compound & functional & remark & electron barrier from InSb into In$_{0.5625}$Al$_{0.4375}$As [eV] \\
\hline
interface of indium antimonide with Al$_{0.4375}$In$_{0.5625}$As, strained to InP (110) & ML-HSE06+SOC & this method failed a lab check & 0.16 \\